Estimated by a model fitted to DFT

[ML-estimated r2SCAN+rVV10] Rh (110) [Fm-3m]/C (111) [Fd-3m] (remark: this method failed a lab check: work of separation): work of separation = 4.69 J/m²
[ML-estimated r2SCAN+rVV10] Pm-3m PrMg(110) on Fm-3m TiN(100): work of separation = 1.65 J/m²
[ML-estimated r2SCAN+rVV10] IrGe (011) [Pnma]/TlInTe2 (100) [I4/mcm] (remark: this method failed a lab check: work of separation): work of separation = 0.79 J/m²
[ML-estimated r2SCAN+rVV10] Sn (100) [I4_1/amd]/Co (111) [Fm-3m]: work of separation = 2.75 J/m²
[ML-estimated r2SCAN+rVV10] TaAs2 (20-1) [C2/m]/PbS (100) [Fm-3m] (remark: this method failed a lab check: work of separation): work of separation = 0.75 J/m²
[ML-estimated r2SCAN+rVV10] TmIn3 (110) [Pm-3m]/Sn (100) [I4_1/amd]: work of separation = 1.45 J/m²
[ML-estimated r2SCAN+rVV10] P63/mmc Ti2GaN(0001) on Pm-3n Nb3Sn(110): work of separation = 4.1 J/m²
[ML-estimated r2SCAN+rVV10] Ti6O (10-10) [P-31c]/AlN (10-10) [P6_3mc] (remark: this method failed a lab check: work of separation): work of separation = 3.07 J/m²
[ML-estimated r2SCAN+rVV10] Ti5Si4 (101) [P4_12_12]/NbAs2 (20-1) [C2/m]: work of separation = 2.78 J/m²
[ML-estimated r2SCAN+rVV10] Al(111) on Ta-ended Ta2N(0001) (ε-Fe2N structure) (remark: this method has passed no lab check, and failed one on pairs that react): work of separation = 4.35 J/m²
[ML-estimated r2SCAN+rVV10] Pd (100) [Fm-3m]/PdTe (10-10) [P6_3/mmc]: work of separation = 2.51 J/m²
[ML-estimated r2SCAN+rVV10] Ru (0001) [P6_3/mmc]/HoS (100) [Fm-3m]: work of separation = 2.43 J/m²
[ML-estimated r2SCAN+rVV10] Lu (10-10) [P6_3/mmc]/BaAg5 (10-10) [P6/mmm]: work of separation = 2.44 J/m²
[ML-estimated r2SCAN+rVV10] WS2 (0001) [P6_3/mmc]/ZrO2 (111) [Fm-3m]: work of separation = 0.34 J/m²
[ML-estimated r2SCAN+rVV10] CuInTe2 (103) [I-42d]/CaSc2O4 (100) [Pnma]: work of separation = 0.69 J/m²
[ML-estimated r2SCAN+rVV10] Pnma BeAl2O4(100) on Fd-3m C(110): work of separation = 1.48 J/m²